None of the values below was calculated or measured; each is a machine-learned estimate of what the named method would yield. Some random noise has been added.

Result for an overlayer of Cu(111) on In2O3(01-12) (corundum structure) with a sheet density of 2.4e14 Cl atoms per cm² at the buried interface (remark: this method failed a lab check: a work of adhesion's change between two substrates), surrogate r²SCAN+rVV10 level, relaxed work of adhesion: 0.7 J/m^2.
The surrogate DFT (r2SCAN) data give the segregation energy per dopant atom for substitutional Te on the Ge site placed at the Na-on-Ge(111) interface (remark: an idealized interface) as -3.5 eV.
For the silver–magnesium complex (Ag$_{\mathrm{i}}$–Mg$_{\mathrm{La}}$) in rhombohedral perovskite AlLaO$_{3}$, the E$_{b}$ (neutral pair from neutral constituents, energy cost of separating the pair) at the surrogate hybrid DFT (HSE06) level of theory is 6.5 eV.
Checked the surrogate hybrid DFT (HSE06) association energy for neutral pair from neutral constituents (positive if bound) for the complex formed by vanadium in an interstitial position and boron in an interstitial position in elemental silicon-I and got about 1.95 eV.
Estimated interface segregation energy for the B interstitial at the junction of Mo2C (ζ-Fe2N type) and SiGe(001) (remark: an idealized interface) (surrogate DFT (r2SCAN)): -2.8 eV.
Applied to a bromine–selenium defect pair (BrN–SeN) in β-trisilicon tetranitride (P6₃/m), surrogate hybrid DFT (HSE06) gives the binding energy (positive if they attract) (between neutral defects) as 0.62 eV.
Surrogate DFT (r2SCAN) interfacial work of separation (both surfaces relaxed, impurity retained by the one that binds it more strongly) for the interface between Sn(100) and ZrSiO4(101) (zircon structure) containing F at a dose of 5.7e14 cm^-2 (remark: not checked against measurements): 1.5 J/m^2.
The entry for a single P atom replacing Si at the interface between TaSn2 and SiGe(001) (remark: an idealized interface) records the surrogate DFT (r2SCAN) dopant segregation energy (positive if the dopant prefers the semiconductor interior to every interface site) as -1.1 eV.
Result for P on N's site next to interstitial B in BN (F-43m), surrogate hybrid DFT (HSE06) level, binding energy E<sub>b</sub> (positive if bound) for neutral pair from neutral constituents: 0.6 eV.
The surrogate hybrid DFT (HSE06) value of the binding energy for neutral pair from neutral constituents (positive = bound) for a tantalum-for-germanium substitution neighboring niobium in an interstitial position in zinc-blende Si$_{0.5}$Ge$_{0.5}$ (ordered alloy) is about 1.52 eV.
Question: For an extra Ni atom between lattice sites at the interface that SiGe(001) forms with a-Si0.6Ca0.4O1.16N0.29 (remark: an idealized interface; a learned potential made the glass), what is the interfacial segregation energy (energy at the preferred interface site, taking the semiconductor interior as zero) in surrogate DFT (r2SCAN)? Answer: -0.07 eV.
Q: What is the surrogate hybrid DFT (HSE06) Eb for neutral defects (positive = bound) for a Fe interstitial neighboring a Zn interstitial in hexagonal lanthanum oxide (P-3m1, trigonal)? A: 1.3 eV.
